Rough figures, taken from calculations and perturbed at random

We ran approximate HSE06 on Ga on Hf's site next to N on O's site in Hf0.5Zr0.5O2 in hafnia's polar orthorhombic form, with Hf and Zr in alternate (001) planes and found that its pair binding energy (Ga_Hf(-1) + N_O(+3) → Ga_Hf–N_O(+2)) is 1.68 eV.
We ran approximate HSE06 on a nearest-neighbor pair of Lu substituting for Hf and substitutional Al on the Hf sublattice in monoclinic HfO2 (space group P21/c) (remark: the host may rearrange around Al_Hf–Lu_Hf(0)) and found that its binding energy (positive if they attract) (Al_Hf(0) + Lu_Hf(0) → Al_Hf–Lu_Hf(0)) is 1.33 eV.
We ran approximate HSE06 on a nearest-neighbor pair of Ti in place of one Hf atom and substitutional B on the Si sublattice in HfSiO4 (space group I41/amd) and found that its reaction energy gain for B_Si(-1) + Ti_Hf(-2) → B_Si–Ti_Hf(-3) is -0.75 eV.
When germanium substituting for silicon paired with magnesium substituting for silicon in 4H-SiC is calculated with approximate HSE06, the association energy for Ge_Si(0) + Mg_Si(-2) → Ge_Si–Mg_Si(-2) is -0.36 eV.
We ran approximate HSE06 on C on O's site next to Mg on In's site in bixbyite In2O3 (space group Ia-3) (remark: C_O–Mg_In(+5) may not be converged; C_O(+6) may not be converged) and found that its pair binding energy (C_O(+6) + Mg_In(-1) → C_O–Mg_In(+5)) is 3.85 eV.
When a Li_i interstitial beside Zr on the Si site in alpha-quartz SiO2 (space group P3221) is calculated with approximate HSE06, the binding energy (positive if they attract) (Fermi level at the valence band's top) is -0.17 eV.
When a Be_B substitution next to substitutional C on the B sublattice in h-BN (space group P63/mmc) is calculated with approximate HSE06, the equilibrium binding energy at mid-gap is 1.24 eV.
We ran approximate HSE06 on the C_Al-C_Al complex in α-Al2O3 (remark: C_Al–C_Al(-6) may not be converged; the host may rearrange around C_Al(-3)) and found that its complex binding energy, C_Al(-3) + C_Al(-3) → C_Al–C_Al(-6) is 3.11 eV.